Machine-learning estimates, not calculations

At the estimated r2SCAN+rVV10 level, Fm-3m ScS(100) on Fm-3m CaS(100) (remark: this method failed a lab check: work of separation) shows an ideal work of separation of 0.3 J/m2. According to estimated r2SCAN+rVV10, β-DyH2 (111) on top of monoclinic ZrO2 (110) (remark: this method failed a lab check: work of separation) has an ideal work of separation of 1.5 J/m2. According to estimated r2SCAN+rVV10, body-centered cubic Ta (110) on top of rhombohedral Bi3Se4 (0001) has an ideal work of separation of 3.3 J/m2. According to estimated r2SCAN+rVV10, SiC (110) (F-43m) on top of cubic RbI (110) has an ideal work of separation of 0.6 J/m2.